Estimated by a model fitted to DFT

compound; theory; remark; result
La (111) on a rock salt-structured TaN (110) substrate; estimated r2SCAN+rVV10; this method has passed no lab check, and failed one on pairs that react; work of interfacial separation per unit area 3.49 J m-2
P-62m Pt2Ge(10-11) on Pm-3m Ni3Si(100); estimated r2SCAN+rVV10; -; interface separation energy 3.93 J m-2
RuAl(110) on Ni2B(101) (CuAl2 structure); estimated r2SCAN+rVV10; this method has passed no lab check, and failed one on pairs that react; work of interfacial separation per unit area 4.42 J m-2
Cu (110)/BaMoO4 (112) interface; estimated r2SCAN+rVV10; this method failed a lab check: work of separation; interface separation energy 0.84 J m-2